Surrogate-model predictions

With surrogate r2SCAN+rVV10, we obtain for a film of rhombohedral Bi(011̄2) on tetragonal Mo₅Si₃(110) an interface separation energy of 2.19 J/m^2.

Calculations on the Mo-terminated Mo₃Si(110) (A15 structure)–Ta(110) interface with surrogate r2SCAN+rVV10 (remark: this method has passed no lab check, and failed one on pairs that react) yield a work of interfacial separation per unit area of 4.87 J/m^2.

Calculations on a film of tetragonal ZnIn₂Se₄(100) on tetragonal CdGeAs₂(100) with surrogate r2SCAN+rVV10 yield an interface separation energy of 0.83 J/m^2.

With surrogate r2SCAN+rVV10, we obtain for Pnma Ni3B(010) on C2/c MgGeO3(110) (remark: this method failed a lab check: work of separation) an interface separation energy of 1.47 J/m^2.

With surrogate r2SCAN+rVV10, we obtain for a film of cubic LuIr₂(100) on tetragonal HfO₂(100) (remark: this method failed a lab check: work of separation) an interface separation energy of 2.42 J/m^2.

With surrogate r2SCAN+rVV10, we obtain for a film of orthorhombic SrHfO₃(010) on monoclinic NdSe₂(100) an interface separation energy of 1.03 J/m^2.

With surrogate r2SCAN+rVV10, we obtain for a film of TiSi₂(111) (Fddd) on hexagonal YB₂(112̄0) an interface separation energy of 2.95 J/m^2.

With surrogate r2SCAN+rVV10, we obtain for a film of tetragonal NbIr(110) on monoclinic Lu₂Si₂O₇(110) (remark: this method failed a lab check: work of separation) an interface separation energy of 1.84 J/m^2.

With surrogate r2SCAN+rVV10, we obtain for a film of cubic SrF₂(110) on orthorhombic LaYO₃(100) an interface separation energy of 0.99 J/m^2.

With surrogate r2SCAN+rVV10, we obtain for a film of tetragonal PbClF(001) on hexagonal CaIn₂P₂(0001) an interface separation energy of 0.58 J/m^2.

With surrogate r2SCAN+rVV10, we obtain for P63mc CdS(11-20) on P21/m Zn3Mo2O9(101) an interface separation energy of 0.47 J/m^2.

With surrogate r2SCAN+rVV10, we obtain for a film of cubic ZrMo₂(100) on hexagonal Hf(0001) an interface separation energy of 4.19 J/m^2.

With surrogate r2SCAN+rVV10, we obtain for a film of tetragonal Ta₅Si₃(101) on orthorhombic Cu₂SnTe₃(121) an interface separation energy of 2.61 J/m^2.

With surrogate r2SCAN+rVV10, we obtain for a film of cubic Mo₃Ge(100) on orthorhombic SrCO₃(101) (remark: this method failed a lab check: work of separation) an interface separation energy of 1.04 J/m^2.

Calculations on CuAu(101) on BaF2(111) (fluorite structure) with surrogate r2SCAN+rVV10 (remark: this method failed a lab check: a work of adhesion's change between two substrates) yield a work of interfacial separation per unit area of 0.47 J/m^2.

Calculations on a film of cubic LiTl(111) on trigonal SiTe₂(0001) with surrogate r2SCAN+rVV10 yield an interface separation energy of 1.12 J/m^2.

Calculations on P-6m2 ZrTe(10-11) on R-3 BaSnF6(01-12) with surrogate r2SCAN+rVV10 (remark: this method failed a lab check: work of separation) yield an interface separation energy of 2.08 J/m^2.

With surrogate r2SCAN+rVV10, we obtain for a film of cubic Pb(100) on cubic ZrW₂(100) an interface separation energy of 2.77 J/m^2.

With surrogate r2SCAN+rVV10, we obtain for a film of cubic Ta₃Al₂C(110) on tetragonal AlInAs₂(100) [zincblende (110)] (remark: this method failed a lab check: work of separation) an interface separation energy of 2.2 J/m^2.

Calculations on a film of tetragonal KrF₂(112) on tetragonal Ba₃In₂O₆(001) with surrogate r2SCAN+rVV10 yield an interface separation energy of 0.54 J/m^2.

Calculations on a film of cubic NiMnSb(110) on rhombohedral Cs₂O(0001) with surrogate r2SCAN+rVV10 (remark: this method failed a lab check: work of separation) yield an interface separation energy of 0.43 J/m^2.

Calculations on a film of cubic Au(100) on cubic LaS(100) with surrogate r2SCAN+rVV10 yield an interface separation energy of 2.19 J/m^2.

Calculations on a film of tetragonal BaZrN₂(001) on tetragonal BaS₃(100) with surrogate r2SCAN+rVV10 yield an interface separation energy of 0.62 J/m^2.

With surrogate r2SCAN+rVV10, we obtain for a film of orthorhombic TaB(010) on orthorhombic BaMgF₄(010) (remark: this method failed a lab check: work of separation) an interface separation energy of 0.7 J/m^2.